The point defect Se_O in MoNdO4Br in P-1 was studied in ML-r2SCAN with HSE06 band edges (remark: further charges may be stable; 4f levels left out), where its ε(0/+) − Ev equals 0.62 eV.